Estimated by a model fitted to DFT

| formula | space group | system | theory | remark | result |
|---|---|---|---|---|---|
| rutile TiO<sub>2</sub> | P4<sub>2</sub>/mnm | manganese–vacancy pair moving on the titanium sublattice, singly negative | estimated DFT (r2SCAN) | - | migration barrier 2 eV |
| 2H-MoS2 | P63/mmc | Si on Mo's site next to interstitial O | surrogate hybrid DFT (HSE06) | shallow levels aren't counted | transition level below conduction band (0/-1) 0.97 eV |
| C | Fd-3m | S on C's site next to interstitial Co | ML-estimated hybrid DFT (HSE06) | shallow levels aren't counted | transition level above valence band (+1/0) 3.29 eV |
| wurtzite BeO | P6<sub>3</sub>mc | interstitial carbon diffusion, net charge 0 | surrogate DFT (r2SCAN) | - | migration barrier 1.57 eV |
| ZnSe | - | pair made of aluminum on the zinc site and iron on the zinc site | estimated hybrid DFT (HSE06) | - | binding energy (positive if they attract) (between neutral defects) 0.12 eV |
| wurtzite AlN | P63mc | Na on Al's site next to interstitial H | ML-predicted hybrid DFT (HSE06) | - | binding energy (positive if they attract) (Na_Al(-1) + H_i(+1) → Na_Al–H_i(0)) 1.9 eV |
| monoclinic ZrO2 | P21/c | S on O's site next to Sn on Zr's site | surrogate hybrid DFT (HSE06) | - | binding energy (positive if they attract) (Fermi level at mid-gap) 0.64 eV |
| MgO | Fm-3m | Al on Mg's site next to Cl on O's site | surrogate hybrid DFT (HSE06) | shallow levels aren't counted | transition level above valence band (+1/0) 6.22 eV |
| β-Si<sub>3</sub>N<sub>4</sub> | P6<sub>3</sub>/m | carbon–vacancy pair moving on the nitrogen sublattice, net charge 0 | ML-estimated hybrid DFT (HSE06) | - | migration barrier 5.06 eV |
| wurtzite GaN | P63mc | Mg on Ga's site next to Re on Ga's site | ML-estimated hybrid DFT (HSE06) | - | binding energy (positive if they attract) (Mg_Ga(-1) + Re_Ga(+2) → Mg_Ga–Re_Ga(+1)) 1.02 eV |
| α-quartz SiO2 | P3221 | interstitial Cu next to interstitial F | ML-estimated hybrid DFT (HSE06) | - | binding energy (positive if they attract) (Fermi level at mid-gap) 1.45 eV |
| zinc-blende GaAs | F-43m | Y on Ga's site next to interstitial Mn | estimated hybrid DFT (HSE06) | shallow levels aren't counted | transition level above valence band (+1/0) 0.92 eV |